Properties predicted by machine learning for known or invented materials (not simulated directly)

When magnesium replacing indium in Ag2In2TeSe3 (space group C2) is calculated with ML-HSE06 (remark: further charges may be stable), the (-/0) acceptor level above the valence band is 0.0 eV. When Mg2HgTe3 (space group P61) is calculated with ML-r²SCAN, the high-frequency dielectric constant ε∞ (r2SCAN) is 6.6. We ran ML-HSE06 on AlTaO4 (space group C2/m) and found that its predicted energy band gap is 5.9 eV. When SrAl3Ge (space group I4mm) is calculated with ML-r2SCAN, from the Fermi surface, the average plasma frequency ωp is 5.2 eV. We ran ML-r²SCAN on Ac3FeO7 (space group Cmcm) (at 300 K) and found that its lattice thermal conductivity without isotope scattering is 2.0 W m-1 K-1. When amorphous Zn0.44Sn0.31In0.25O1.44 is calculated with ML-r2SCAN+rVV10 (remark: a learned potential made the glass), the energy of formation is -1.7 eV atom⁻¹. We ran ML-r²SCAN on crystalline Ta3YN4 on amorphous HfSiO4 with 7 O/nm² between them (remark: a learned potential made the glass; this method failed a lab check) and found that its eWF is 4.6 eV. When a (010) slab of AuTeO3 (space group P-1) (from the bulk band edges) is calculated with ML-HSE06, the IP is 6.3 eV. We ran ML-RPBE on a (221) slab of Pd5Fe3 (space group Cmmm) and found that its S adsorption energy (RPBE) is -1.5 eV. We ran ML-DD-RSH-CAM on chlorine replacing selenium in PtSnSe (space group Pca21) (remark: further charges may be stable) and found that its (0/+) donor level above the valence band is 0.5 eV. When Ac4Mn3CrO12 (space group Im-3m) is calculated with ML-r2SCAN, quasi-harmonic to first order, the average linear CTE at 300 K (r2SCAN) is 11 ppm/K. When amorphous N0.8Ga0.2O2.3 on InAs is calculated with ML-r2SCAN with hybrid band edges (remark: a learned potential made the glass; this method failed a lab check), the conduction band offset (insulator relative to the semiconductor) is 3.7 eV. We ran ML-r²SCAN on amorphous Ni64Al20Si16 oxide (remark: a learned potential made the glass) and found that its static k value is 10. We ran ML-HSE06 on magnesium replacing indium in In2O3 (space group Ia-3) (remark: further charges may be stable) and found that its (-/0) acceptor level above the valence band is 0.8 eV. We ran ML-r²SCAN on LaNi/amorphous zirconia (remark: a learned potential made the glass; this method failed a lab check) and found that its eWF is 3.6 eV. When antisite zinc on the silver sublattice in AgZn2AlSe4 (space group I-42m) is calculated with ML-r2SCAN with HSE06 band edges (remark: further charges may be stable), the (0/+) donor level above the valence band is 2.3 eV.